Properties predicted by machine learning for materials that may not exist (not simulated directly).

Ge1 N1 O1 Rb1 in Pca2₁, orthorhombic by ML-r2SCAN shifted to the HSE06 gap → double refraction at long wavelengths 0.048
As1 Br8 Cs3 La1 Sb1 Sr4 in C2/m, monoclinic by ML-r2SCAN+rVV10 shifted to the HSE06 gap → double refraction at long wavelengths 0.109
Cr1 H4 Mo1 O8 in P-3m1, trigonal by ML-r2SCAN+rVV10 shifted to the HSE06 gap → double refraction at long wavelengths 0.054
Hf1 K2 Sc2 Te6 in C2/m, monoclinic by ML-r2SCAN+rVV10 shifted to the HSE06 gap → double refraction at long wavelengths 0.43
I6 Lu1 Tl3 in C2, monoclinic by ML-r2SCAN shifted to the HSE06 gap + spin-orbit coupling → double refraction at long wavelengths 0.079
As4 O28 Rb6 U5 in P-1, triclinic by ML-r2SCAN shifted to the HSE06 gap + spin-orbit coupling → double refraction at long wavelengths 0.071
F6 K2 Ru1 in P4₂/mnm, tetragonal by ML-r2SCAN shifted to the HSE06 gap → double refraction at long wavelengths 0.0144
Cs1 Fr1 In2 O14 P4 in Pnma, orthorhombic by ML-r2SCAN shifted to the HSE06 gap → double refraction at long wavelengths 0.0096